1. Li4Ba3Ge2N6 in C2/m, (001) facet: ML-r²SCAN ionization potential (IP) 1.9 eV
2. ZnGa2O4 in Pnma, (121) surface: ML-r²SCAN+rVV10 ionization potential (IP) 6.9 eV
3. FeF3 in Cmcm, (110) surface: ML-r²SCAN+U ionization potential (IP) 9.9 eV
4. beryllium tungsten oxide (BeW6O12) in P1, (10-1) facet: ML-r²SCAN+U+rVV10 ionization potential (IP) 5.2 eV